Output of a DFT surrogate for materials that may not exist (not simulated directly)

Formula; Space group; Theory; Mean hole effective mass mh* [m_e]
RbPrMnZn₃S₆; P2/m, no. 10; ML-r²SCAN, averaged at 300 K, over all directions; 2.38